Compound & Symmetry & Case & Theory & Remark & Result \\
\hline
YAuSnS3 & Pnma & - & ML-r2SCAN+rVV10 & - & effective mass of electrons 0.43 m_e \\
BaTiSiO5 & P1 & - & ML-DFT-HSE06 & - & electronic dielectric constant 3.69 \\
TiTc(111)/Bi2TeO6(010) Schottky contact & - & - & ML-r2SCAN+rVV10 with HSE06 band edges & this method failed a lab check & n-type Schottky barrier height 0.16 eV \\
amorphous ZrO2–TiO2–SiO2–Y2O3 (50 mol% ZrO2, 29.8 mol% TiO2, 13.8 mol% SiO2, 6.4 mol% Y2O3) & - & - & ML-r2SCAN+rVV10 & a learned potential made the glass & E_form -3.50 eV per atom \\
GeTa4O12 & I-4 & - & ML-DFT-r2SCAN & - & shear modulus G 78 GPa \\
CrPd6Ag & P4/mmm & - & ML-DFT-r2SCAN & - & intraband plasma frequency 3.85 eV \\
YCu5(0001)/AlSb(110) junction & - & - & ML-r2SCAN+rVV10 & this method failed a lab check & W_sep 1.85 J/m^2 \\
CdGeP2 & I-42d & (110) surface & an ML model of the study of adsorption in HSE06 (starting from r2SCAN+rVV10's structures) & - & HSE06 adsorption energy of CO -0.28 eV \\
Sc2Ag3Pb3 & P63/mcm & (0001) slab & ML-DFT-r2SCAN & - & vacuum work function 3.83 eV \\
Ni2SbSi & Pbcm & - & ML-DFT-r2SCAN & - & estimated band gap Eg 0.00 eV \\
ScAl3/BAs(001) metal-semiconductor junction & - & - & ML-r2SCAN with HSE06 band edges & this method failed a lab check & n-type Schottky barrier height 1.03 eV \\
LaZnSc2 & Cmcm & (101) slab & ML-DFT-r2SCAN & - & vacuum work function 3.21 eV \\
P4/mmm TaRu(101) on C2/m BaBiO3(010) & - & - & ML-r2SCAN+rVV10 with HSE06 band edges & this method failed a lab check & n-type Schottky barrier height -0.28 eV \\
Li12Mg8ZnPt3Au6 & P3m1 & - & ML-DFT-r2SCAN & - & shear modulus G 24.8 GPa \\
film of crystalline Ti3Hf on HfO2 & - & - & ML-DFT-r2SCAN & a learned potential made the glass; this method failed a lab check & gate electrode EWF 3.59 eV \\
FeCo(110)/HfSe3(001) Schottky contact & - & - & ML-r2SCAN+rVV10 with HSE06 band edges & this method failed a lab check & n-type Schottky barrier height 0.11 eV \\
Mg15BAsS15 & R3m & - & ML-DFT-HSE06 & - & estimated band gap Eg 2.48 eV \\
amorphous Sc2O3–SiO2 (38.9 mol% Sc2O3, 61.1 mol% SiO2) & - & - & ML-r2SCAN+rVV10 & a learned potential made the glass & density (d) 3.13 g cm⁻³ \\
RbReAgI2Br3 & Cc & - & ML-DFT-r2SCAN & - & formation energy -0.70 eV per atom \\
Mg3CdPo4 & P-43m & - & ML-r2SCAN and r2SCAN+rVV10 & - & electronic dielectric constant 6.96 \\
Ru2Rh3 & I4/mmm & (213) surface & ML-DFT-r2SCAN & - & vacuum work function 4.80 eV \\
Zr2B3Pb & Cmcm & (010) slab & an ML model of the study of adsorption in HSE06 (starting from r2SCAN+rVV10's structures) & - & HSE06 ΔE_ads(O) 1.74 eV \\
Pnma GdGaO3(110) on C2/m TiO(001) & - & - & ML-r2SCAN+rVV10 & this method failed a lab check & W_sep 2.75 J/m^2 \\
In2Ti2O7 & C2/m & vanadium substitutional on titanium & ML-r2SCAN with HSE06 band edges & further charges may be stable & donor level (+/0) above Ev 3.29 eV \\